# Estimates from a network trained on simulations (not calculations)

compound  symmetry  method  effective hole mass [mₑ]
C$_9$H$_{14}$N$_2$O$_2$S  P-1, triclinic  ML-r2SCAN+rVV10  9.0
Cs$_2$Ce$_2$NpSe$_6$ (cesium cerium neptunium selenide)  P3m1, trigonal  ML-r2SCAN+rVV10  27.0
SbO2Br  Pnna  ML-DFT-r2SCAN  3.20
Cs$_2$PbHf$_2$O$_6$ (cesium lead hafnium oxide)  P2$_1$/c, monoclinic  ML-DFT-r2SCAN  2.30
LaP$_3$O$_9$ (lanthanum metaphosphate)  P2$_1$/m, monoclinic  ML-DFT-r2SCAN  7.2
K2Sr(SeO3)2  R-3m  ML-DFT-r2SCAN  5.9
Zr2PdPtSn2  P-4m2  ML-DFT-r2SCAN  0.93
RbCdRuBr6  Pc  ML-r2SCAN+rVV10  7.4